At the ML-r2SCAN+rVV10 level, bilayer V₂Te (remark: this method failed a lab check) shows a work of separation W_sep of 0.424 J/m2.